- tetragonal Zn8Ga3Ge3 in P4/ncc, no. 130: ML-r2SCAN estimated band gap 0.0 eV
- orthorhombic Ca2NiCu2 in Immm, no. 71: ML-r2SCAN estimated band gap 0.0 eV